Ac6VIn4Ag2P2Se22 (Cm) by ML-r2SCAN meta-GGA → isotopically pure average lattice thermal conductivity at 300 K (r2SCAN, BTE) 0.55 W/m·K
AcTmTh4Cu2N8 (Cmcm), at 300 K by ML-r2SCAN meta-GGA → monoisotopic lattice thermal conductivity 4.1 W/m·K
boron phosphide (BP) (P42/mnm), temperature: 300 by ML-r²SCAN+rVV10 → isotopically pure average lattice thermal conductivity at 300 K (r2SCAN, BTE) 250 W/m·K
ZrZnFe3F15 (Pbam), at 300 K by ML-r²SCAN+U → monoisotopic lattice thermal conductivity 2.03 W/m·K
hafnium tungstate (HfW2O8) (C2/c) by ML-r²SCAN+rVV10 → isotopically pure average lattice thermal conductivity at 300 K (r2SCAN, BTE) 3.4 W/m·K
BaNbF7 (Pca21), for T = 300 K by ML-r2SCAN meta-GGA → monoisotopic lattice thermal conductivity 0.69 W/m·K
SrMg2Nb2O8 (I41cd), for T = 300 K by ML-r2SCAN meta-GGA → monoisotopic lattice thermal conductivity 1.82 W/m·K
LaZnAsTe (R-3m), for T = 300 K by ML-r²SCAN+rVV10 → monoisotopic lattice thermal conductivity 2.69 W/m·K
strontium peroxide (SrO2) (C2/c), for T = 300 K by ML-r2SCAN meta-GGA → monoisotopic lattice thermal conductivity 6.0 W/m·K
Na7La8NS14 (Cm), at 300 K by ML-r2SCAN meta-GGA → monoisotopic lattice thermal conductivity 1.43 W/m·K
Sr2Y5Te8PSe4 (P-1), at 300 K by ML-r²SCAN+rVV10 → monoisotopic lattice thermal conductivity 0.75 W/m·K
RbDyP2O7 (P21/c), for T = 300 K by ML-r2SCAN meta-GGA → monoisotopic lattice thermal conductivity 0.80 W/m·K
BaThSb2 (R-3m), for T = 300 K by ML-r2SCAN meta-GGA → monoisotopic lattice thermal conductivity 5.9 W/m·K
Cs3K3Ti3Al4Ge2O19 (Cmcm), for T = 300 K by ML-r2SCAN meta-GGA → monoisotopic lattice thermal conductivity 1.76 W/m·K
YCuS2 (Pnma), at 300 K by ML-r2SCAN meta-GGA → monoisotopic lattice thermal conductivity 1.80 W/m·K
Ba2ScTaNb2Pt3S14 (P1), for T = 300 K by ML-r2SCAN meta-GGA → monoisotopic lattice thermal conductivity 1.00 W/m·K
SrTi6O13 (P-1) by ML-r2SCAN meta-GGA → isotopically pure average lattice thermal conductivity at 300 K (r2SCAN, BTE) 2.39 W/m·K
Ge6W8Mo3As6Te5Se2O15 (P3) by ML-r²SCAN+rVV10 → isotopically pure average lattice thermal conductivity at 300 K (r2SCAN, BTE) 30.0 W/m·K
Na2P3Pd4Se9 (P1) by ML-r²SCAN+rVV10 → isotopically pure average lattice thermal conductivity at 300 K (r2SCAN, BTE) 0.69 W/m·K
Mg2SnGeAs4 (I-4) by ML-r2SCAN meta-GGA → isotopically pure average lattice thermal conductivity at 300 K (r2SCAN, BTE) 13.5 W/m·K
SrCd3Se4 (I-42m), for T = 300 K by ML-r2SCAN meta-GGA → monoisotopic lattice thermal conductivity 1.26 W/m·K
CuF3 (P6322) by ML-r2SCAN meta-GGA → isotopically pure average lattice thermal conductivity at 300 K (r2SCAN, BTE) 12.2 W/m·K
CaCr2O6 (C2/m), for T = 300 K by ML-r²SCAN+U → monoisotopic lattice thermal conductivity 3.7 W/m·K
Ca2YbSbO6 (P21/c), for T = 300 K by ML-r2SCAN meta-GGA → monoisotopic lattice thermal conductivity 4.5 W/m·K
CoPTe (P213), for T = 300 K by ML-r2SCAN meta-GGA → monoisotopic lattice thermal conductivity 23.2 W/m·K
Zn2GaMoO5 (P3m1), for T = 300 K by ML-r²SCAN+U → monoisotopic lattice thermal conductivity 23.9 W/m·K
Tm6WO12 (R-3) by ML-r2SCAN meta-GGA → isotopically pure average lattice thermal conductivity at 300 K (r2SCAN, BTE) 4.3 W/m·K
BaSrCu4Ge2S8 (P-1) by ML-r2SCAN meta-GGA → isotopically pure average lattice thermal conductivity at 300 K (r2SCAN, BTE) 0.95 W/m·K
bismuth arsenate (BiAsO4) (I41/amd), for T = 300 K by ML-r²SCAN+U → monoisotopic lattice thermal conductivity 2.96 W/m·K
CaSi(BO3)2 (R-3), at 300 K by ML-r2SCAN meta-GGA → monoisotopic lattice thermal conductivity 16.8 W/m·K
La4ScN5 (I4), for T = 300 K by ML-r2SCAN meta-GGA → monoisotopic lattice thermal conductivity 2.87 W/m·K
Zn2VWO6 (R3), for T = 300 K by ML-r²SCAN+U → monoisotopic lattice thermal conductivity 3.4 W/m·K